Machine-learning estimates, not calculations

compound & method & remark & W$_{sep}$ [J/m^2] \\
\hline
SrHCl(001) [P4/nmm] deposited on AgInTe$_2$(001) [I-42d] & ML-r²SCAN+rVV10 & - & 0.2 \\
Sn(101) [I4$_1$/amd] deposited on RbH(100) [Fm-3m] & ML-r²SCAN+rVV10 & this method failed a lab check: work of separation & 0.5 \\